{"compound": "tetragonal aluminium thiophosphate", "space_group": "P4̄2c, no. 112", "system": "F_S", "method": "ML-HSE", "remark": "further charges may be stable", "transition level above valence band (+1/0) [eV]": 0.9}
{"compound": "rhombohedral Al₂MgTe₄", "space_group": "R3̄m, no. 166", "system": "F_Te", "method": "ML-HSE", "remark": "further charges may be stable", "transition level above valence band (+1/0) [eV]": 1.1}
{"compound": "cubic indium monoarsenide", "space_group": "F4̄3m, no. 216", "system": "Ni_In", "method": "ML-HSE", "remark": "further charges may be stable", "transition level above valence band (+1/0) [eV]": 0.0}
{"compound": "GaAsO4", "space_group": "P3121", "system": "interstitial Li", "method": "ML-r²SCAN with HSE06 band edges", "remark": "further charges may be stable", "transition level above valence band (+1/0) [eV]": 4.9}
{"compound": "tetragonal GeP₄Sr₄", "space_group": "P4₂/nmc, no. 137", "system": "Pᵢ", "method": "ML-r²SCAN with HSE06 band edges", "remark": "further charges may be stable", "transition level above valence band (+1/0) [eV]": 0.7}
{"compound": "BaTi2O5", "space_group": "Pnma", "system": "Fe on Ti's site", "method": "ML-r²SCAN with HSE06 band edges", "remark": "further charges may be stable", "transition level above valence band (+1/0) [eV]": 1.5}
{"compound": "Na2ZrTe3", "space_group": "C2/m", "system": "Te vacancy", "method": "ML-DD-RSH-CAM", "remark": "further charges may be stable", "transition level above valence band (+1/0) [eV]": 1.3}
{"compound": "Cu3In2GaSe6", "space_group": "C2", "system": "Ni on Cu's site", "method": "ML-r²SCAN with HSE06 band edges", "remark": "further charges may be stable", "transition level above valence band (+1/0) [eV]": 0.6}
{"compound": "triclinic Lu₅N₆Y", "space_group": "P1, no. 1", "system": "Hᵢ", "method": "ML-HSE", "remark": "further charges may be stable", "transition level above valence band (+1/0) [eV]": 1.1}
{"compound": "W2Ag2O7", "space_group": "#2", "system": "Pr substituting for Ag", "method": "ML-HSE", "remark": "further charges may be stable; 4f levels left out", "transition level above valence band (+1/0) [eV]": 2.7}
{"compound": "rhombohedral MgS₃TeZn₃", "space_group": "R3m, no. 160", "system": "Zr_Mg", "method": "ML-DD-RSH-CAM", "remark": "further charges may be stable", "transition level above valence band (+1/0) [eV]": 2.0}
{"compound": "rhombohedral AsCdSY", "space_group": "R3m, no. 160", "system": "Va_Y", "method": "ML-HSE", "remark": "further charges may be stable", "transition level above valence band (+1/0) [eV]": 0.3}
{"compound": "Mg2SnSiP4", "space_group": "I-4", "system": "Sb on Sn's site", "method": "ML-r²SCAN with HSE06 band edges", "remark": "further charges may be stable", "transition level above valence band (+1/0) [eV]": 1.7}
{"compound": "monoclinic InMgNbO₆Sr", "space_group": "Pc, no. 7", "system": "Mo_Nb", "method": "ML-r²SCAN with HSE06 band edges", "remark": "further charges may be stable", "transition level above valence band (+1/0) [eV]": 3.6}
{"compound": "HgZnSe2", "space_group": "Pna21", "system": "Cr on Zn's site", "method": "ML-DD-RSH-CAM", "remark": "further charges may be stable", "transition level above valence band (+1/0) [eV]": 0.7}
{"compound": "trigonal CuNaS₇Si₃", "space_group": "P3₁, no. 144", "system": "Cu_Si", "method": "ML-HSE", "remark": "further charges may be stable", "transition level above valence band (+1/0) [eV]": 0.1}